Predictions of a model fitted to DFT for possibly hypothetical materials.

- Al2 Pt9 Ru1 (P4/mmm): ML-r²SCAN (ρλ)_max (worst transport axis) 19.2 ×10⁻¹⁶ Ω m²
- AgAuSi2 (P-3m1): ML-r²SCAN (ρλ)_max (worst transport axis) 18.0 ×10⁻¹⁶ Ω m²
- Ag2 Ca6 Cu4 La3 (P4/mbm): ML-r²SCAN (ρλ)_max (worst transport axis) 33.6 ×10⁻¹⁶ Ω m²
- Mn2 Ni3 Si3 (P6_3/mmc): ML-r²SCAN (ρλ)_max (worst transport axis) 32.4 ×10⁻¹⁶ Ω m²